A fitted model's guesses (not calculations).

Within ML-r²SCAN, the (10-2) face of NaGaO2(SeO4)·H2O (P21/c) is found to have an ionization energy of 7.6 eV.